| Compound | Symmetry | Theory | Index of refraction along c at a wavelength of 589 nm |
|---|---|---|---|
| Ra3In2O5Cl2 | I4/mmm | ML-r2SCAN shifted to the HSE06 gap | 1.99 |